Estimates, from a fitted model

# ML-estimated fundamental gap [electron volts]; ML-estimated atomic volume Ω [Å³]; ML-estimated Debye temperature [K]; ML-estimated tensile modulus [gigapascals]
InAs₀.₄₁Sb₀.₅₉ 0.11 31.5 220 61
lutetium manganese telluride Lu₂MnTe₅ 0.46 29.4 169 49.2
Cs2Na0.7Ag0.3LaCl6 5.45 32.4 173 24.2
Eu₄Ga₄GeSe₁₂ 1.94 26.6 207 52
Li3In0.95Sc0.05O3 4.59 10.09 547 140
CdGeN2 2.24 13.06 460 195
copper zirconium thallium hydride CuZrTlH₇ 1.85 11.10 264 53
cerium tin oxide Ce₀.₉₈Sn₀.₀₂O₂ 3.22 13.30 454 217